Machine-learning estimates, not calculations

According to ML-predicted HSE06, a nearest-neighbor pair of a S_O substitution and Li in place of one Zn atom in InGaZnO4 in P2/m (an ordered alloy) has a binding energy evaluated at the conduction band's bottom of 0.09 eV.